Estimated by a model fitted to DFT

| compound | space group | case | theory | remark | result |
|---|---|---|---|---|---|
| HfSiO4 | I41/amd | P on Hf's site next to Sn on Si's site | estimated HSE06 | - | Eb for neutral pair from neutral constituents (isolated defects minus complex) 0.71 eV |
| β-Ga2O3 | - | diffusion of the P(O)-Va(O) complex, charge state +1 | ML-predicted r2SCAN | - | migration barrier 2.49 eV |
| h-BN | P63/mmc | (W(B) + W(B)) complex | ML-predicted HSE06 | - | Eb for neutral pair from neutral constituents (isolated defects minus complex) 1.73 eV |
| α-quartz SiO2 | P3221 | Ag on Si's site next to interstitial Cr | ML-estimated HSE06 | shallow levels aren't counted | (3−/2−) charge transition level above the VBM 7.08 eV |
| InGaZnO4 | P2/m | (Va(Zn) + Lu(Zn)) complex, ordered alloy phase | ML-predicted HSE06 | - | Eb for (Lu(Zn)-Va(Zn))^{2+} from Lu(Zn)^{+} + Va(Zn)^{+} (isolated defects minus complex) -0.11 eV |
| CaF2 | Fm-3m | As on F's site next to interstitial Ca | surrogate HSE06 | - | Eb for (As(F)-Ca(i))^{4+} from As(F)^{2+} + Ca(i)^{2+} (isolated defects minus complex) -0.82 eV |
| cubic Y2O3 | Ia-3 | (H(i) + Zn(Y)) complex | ML-estimated HSE06 | - | Eb for (Zn(Y)-H(i))^{+} from Zn(Y)^{0} + H(i)^{+} (isolated defects minus complex) 0.63 eV |
| GaN | - | (Se(N) + F(N)) complex | ML-HSE06 | - | Eb for (F(N)-Se(N))^{+} from F(N)^{0} + Se(N)^{+} (isolated defects minus complex) 0.71 eV |
| zircon (ZrSiO4) | - | (Sn(Zr) + B(Si)) complex | ML-predicted HSE06 | - | Eb for neutral pair from neutral constituents (isolated defects minus complex) 0.13 eV |
| La2O3 | P-3m1 | Bi migration by the interstitial mechanism, hexagonal, charge -1 | surrogate HSE06 | - | migration barrier 0.84 eV |
| alpha-Al2O3 | R-3c | (Mo(Al) + Ca(Al)) complex | ML-estimated HSE06 | - | Eb for (Ca(Al)-Mo(Al))^{+} from Ca(Al)^{-} + Mo(Al)^{2+} (isolated defects minus complex) 1.08 eV |
| tetragonal SrTiO3 | - | (Si(Sr) + Cu(Ti)) complex | ML-HSE06 | shallow levels aren't counted | (+/2+) charge transition level above the VBM 0.53 eV |
| zinc-blende GaAs | F-43m | I on As's site next to Sn on Ga's site | surrogate HSE06 | - | Eb for (I(As)-Sn(Ga))^{0} from I(As)^{0} + Sn(Ga)^{+} + e⁻ (isolated defects minus complex) 0.2 eV |
| baddeleyite (ZrO2) | - | (Y(Zr) + Ga(O)) complex | ML-estimated HSE06 | shallow levels aren't counted | (2+/4+) charge transition level below the CBM 2.9 eV |
| SiC | P63mc | Ru migration by the interstitial mechanism, 4H, charge +3 | estimated r2SCAN | - | migration barrier 2.92 eV |
| cubic ZnS | - | (Ni(Zn) + Ag(Zn)) complex | estimated HSE06 | shallow levels aren't counted | (0/+) charge transition level above the VBM 0.14 eV |
| HfO2 | Pca21 | (N(O) + Cu(Hf)) complex | ML-predicted HSE06 | shallow levels aren't counted | (3+/4+) charge transition level above the VBM 1.23 eV |
| InP | - | (Cl(i) + Na(In)) complex | ML-HSE06 | shallow levels aren't counted | (0/+) charge transition level above the VBM 0.1 eV |
| HfZrO4 | Pc | (Va(Hf) + Mg(Hf)) complex, ordered alloy phase | ML-estimated HSE06 | - | Eb for (Mg(Hf)-Va(Hf))^{2-} from Mg(Hf)^{2-} + Va(Hf)^{0} (isolated defects minus complex) 0.75 eV |
| cubic Sc2O3 | Ia-3 | (Cu(i) + Al(Sc)) complex | ML-estimated HSE06 | - | Eb for (Al(Sc)-Cu(i))^{-} from Al(Sc)^{0} + Cu(i)^{-} (isolated defects minus complex) 0.63 eV |
| rock-salt ZrN | - | diffusion of the Al(N)-Va(N) complex | surrogate r2SCAN | - | migration barrier 3.94 eV |
| ZnTe | - | (P(Te) + Ga(Te)) complex | ML-HSE06 | shallow levels aren't counted | (2−/−) charge transition level above the VBM 0.87 eV |
| Si | - | (Ni(i) + Ge(Si)) complex | ML-estimated HSE06 | - | Eb for (Ge(Si)-Ni(i))^{0} from Ge(Si)^{0} + Ni(i)^{0} (isolated defects minus complex) -0.07 eV |
| GaSb | - | (Ti(Ga) + F(Sb)) complex | surrogate HSE06 | - | Eb for Fermi level at the valence band maximum (isolated defects minus complex) 0 eV |
| bixbyite In2O3 | - | (F(i) + La(In)) complex | estimated HSE06 | shallow levels aren't counted | (0/+) charge transition level above the VBM 0.53 eV |
| GaP | - | (H(i) + Ta(Ga)) complex | ML-HSE06 | shallow levels aren't counted | (0/+) charge transition level below the CBM 0.96 eV |
| 2H-WSe2 | P63/mmc | (Re(W) + Ag(W)) complex | surrogate HSE06 | shallow levels aren't counted | (−/0) charge transition level above the VBM 0.54 eV |
| wurtzite BeO | - | pair made of an Ag-for-Be substitution and a Li-for-Be substitution | surrogate HSE06 | - | Eb for neutral pair from neutral constituents (isolated defects minus complex) 0.85 eV |
| 2H-MoS2 | - | (Te(S) + C(Mo)) complex | ML-estimated HSE06 | - | Eb for (C(Mo)-Te(S))^{0} from C(Mo)^{0} + Te(S)^{0} (isolated defects minus complex) 0.79 eV |
| rutile GeO2 | P42/mnm | Be on Ge's site next to Y on Ge's site | ML-estimated HSE06 | shallow levels aren't counted | (2−/−) charge transition level above the VBM 1.76 eV |
| β-Si3N4 | - | (Va(Si) + In(Si)) complex | ML-HSE06 | - | Eb for neutral pair from neutral constituents (isolated defects minus complex) 1.59 eV |
| AlAs | - | interstitial Co diffusion, charge state +2 | ML-estimated r2SCAN | - | migration barrier 0.65 eV |